| compound | method | remark | hole barrier from the first layer into the second [eV] |
|---|---|---|---|
| AgTaS3/LaAl0.75Lu0.25O3 on LaAl0.75Lu0.25O3(001) | an ML model of a dielectric-dependent hybrid with spin–orbit coupling | this method failed a lab check | 0.1 |
| lanthanum indate/BaZr0.25Ti0.75O3 heterojunction, coherently strained to (001)-oriented SrTiO3 | an ML model of a dielectric-dependent hybrid with spin–orbit coupling | this method failed a lab check | 0.3 |
| β-Al0.75Ga1.25O3/β-Al1.25Ga0.75O3 on β-Ga2O3(001) | an ML model of a dielectric-dependent hybrid with spin–orbit coupling | this method failed a lab check | 0.1 |
| β-AlGaO3/β-AlIn0.25Ga0.75O3 heterojunction, coherently strained to (001)-oriented β-Al1.25Ga0.75O3 | an ML model of a dielectric-dependent hybrid with spin–orbit coupling | this method failed a lab check | -0.1 |
| β-Al1.25Ga0.75O3/β-Al0.75Ga1.25O3 heterojunction, coherently strained to (−201)-oriented β-AlGaO3 | an ML model of a dielectric-dependent hybrid with spin–orbit coupling | this method failed a lab check | -0.2 |
| La0.5Bi0.5Sc0.75In0.25O3/Y0.5Bi0.5Al0.25Sc0.75O3 heterojunction, coherently strained to (001)-oriented GdScO3 | an ML model of a dielectric-dependent hybrid with spin–orbit coupling | this method failed a lab check | -0.1 |
| Ca0.5Pb0.5Zr0.5Hf0.5O3/potassium tantalate heterojunction, coherently strained to (001)-oriented PbHf0.25Ti0.75O3 | an ML model of a dielectric-dependent hybrid with spin–orbit coupling | this method failed a lab check | 1.2 |
| β-In0.5Ga1.5O3/β-Al0.5In0.25Ga1.25O3 heterojunction, coherently strained to (−201)-oriented β-Al0.25Ga1.75O3 | an ML model of a dielectric-dependent hybrid with spin–orbit coupling | this method failed a lab check | 0.2 |
| Sr0.5Ca0.5SnO3/Sr0.5Pb0.5ZrO3 heterojunction, coherently strained to (001)-oriented Ba0.5Sr0.5TiO3 | an ML model of a dielectric-dependent hybrid with spin–orbit coupling | this method failed a lab check | -1.7 |
| CaZr0.75Sn0.25O3/calcium stannate heterojunction, coherently strained to (001)-oriented AgNbO3 | an ML model of a dielectric-dependent hybrid with spin–orbit coupling | this method failed a lab check | 0.3 |
| sodium niobate/SrZr0.5Hf0.5O3 heterojunction, coherently strained to (001)-oriented KNbO3 | an ML model of a dielectric-dependent hybrid with spin–orbit coupling | this method failed a lab check | 0.5 |
| La0.5Bi0.5GaO3/lead metastannate heterojunction, coherently strained to (001)-oriented KNbO3 | an ML model of a dielectric-dependent hybrid with spin–orbit coupling | this method failed a lab check | 0.1 |
| strontium zirconate/lead metastannate heterojunction, coherently strained to (001)-oriented BaTiO3 | an ML model of a dielectric-dependent hybrid with spin–orbit coupling | this method failed a lab check | -1.0 |
| La0.5Y0.5ScO3/BaHf0.5Ti0.5O3 heterojunction, coherently strained to (001)-oriented LaAl0.25Sc0.75O3 | an ML model of a dielectric-dependent hybrid with spin–orbit coupling | this method failed a lab check | 0.1 |
| La0.5Bi0.5Al0.75Sc0.25O3/BaZr0.5Ti0.5O3 heterojunction, coherently strained to (001)-oriented LSAT | an ML model of a dielectric-dependent hybrid with spin–orbit coupling | this method failed a lab check | 0.5 |
| sodium antimonate/BaHf0.75Sn0.25O3 heterojunction, coherently strained to (001)-oriented KTaO3 | an ML model of a dielectric-dependent hybrid with spin–orbit coupling | this method failed a lab check | -0.3 |
| Y0.5Bi0.5LuO3/SrZrO3 on PbHfO3(001) | an ML model of a dielectric-dependent hybrid with spin–orbit coupling | this method failed a lab check | 1.4 |
| barium titanate/LaAl0.25Ga0.75O3 heterojunction, coherently strained to (001)-oriented CaTiO3 | an ML model of a dielectric-dependent hybrid with spin–orbit coupling | this method failed a lab check | 0.4 |
| β-Al0.75In0.25GaO3/β-In0.5Ga1.5O3 heterojunction, coherently strained to (010)-oriented β-Al0.5Ga1.5O3 | an ML model of a dielectric-dependent hybrid with spin–orbit coupling | this method failed a lab check | 0.0 |
| strontium titanate/barium zirconate heterojunction, coherently strained to (001)-oriented KTaO3 | an ML model of a dielectric-dependent hybrid with spin–orbit coupling | this method failed a lab check | 0.6 |
| potassium niobate/silver antimonate heterojunction, coherently strained to (001)-oriented KTaO3 | an ML model of a dielectric-dependent hybrid with spin–orbit coupling | this method failed a lab check | -0.6 |
| Ba0.5Sr0.5ZrO3/calcium zirconate heterojunction, coherently strained to (001)-oriented SrTiO3 | an ML model of a dielectric-dependent hybrid with spin–orbit coupling | this method failed a lab check | 0.0 |
| β-In0.5Ga1.5O3/β-Al0.25Ga1.75O3 on β-Ga2O3(−201) | an ML model of a dielectric-dependent hybrid with spin–orbit coupling | this method failed a lab check | 0.3 |
| K0.5Ag0.5TaO3/CaSnO3 on AgNbO3(001) | an ML model of a dielectric-dependent hybrid with spin–orbit coupling | this method failed a lab check | 1.0 |